Estimates, from a fitted model

For each compound: ML-estimated bulk modulus [GPa]; ML-estimated formation enthalpy [eV/at.]; ML-estimated melting point T_m [K]
RbSi10 (Im-3): 84 -0.05 1255
Hf3GeO8: 235 -3.38 2149
Cs2Al4Fe2O5 (C2/m): 76 -2.15 1532
Li2B8Ir6O25: 130 -1.81 1302
SbS: 26.8 -0.27 866
Na4HfSe4: 23.3 -1.37 1098
Be0.15Zn0.85Te (F-43m): 53 -0.58 1394
K2PtNb2: 31.9 -0.06 1196
Ni3K2Sb3HO12: 92 -1.62 1568
Ca0.08Y0.92F2.22: 73 -3.98 1356
Mg0.92Ga1.6Fe0.4O4: 184 -2.42 1904
MnSe1.3O0.7 (Pa-3): 61 -0.98 1151
PrP6 (Pm-3m): 51 -0.55 1205
La0.8Nd0.2B6: 172 -0.52 2955
TmCrSb3: 79 -0.51 1253
Nb0.64Ta0.36S2: 55 -1.20 1591
Na7InFe2O8: 73 -1.76 1295
MgO2 (I4/mmm): 148 -2.06 1667
NbZr3Fe8: 163 -0.22 1832
PbZr0.09Ti0.91O3: 75 -2.54 1393
Ge3N5: 253 -0.02 1441
VB2O4: 186 -2.60 1632
Rh2PtS4 (I-42d): 125 -0.52 1416
RbPrGeO4: 76 -2.74 1655
EuNi6: 138 -0.17 1649
Ba2LaAsO6: 118 -2.94 2037
InAuO3: 142 -0.97 1382
LaNi0.84Bi0.51As1.53 (P4/nmm): 85 -0.97 1595
Ti2Gd2Se7: 66 -1.60 1463
SrZnAsF: 62 -2.05 1538
SnC2Br4N4: 10.2 0.11 433
TeClO: 24.5 -0.89 624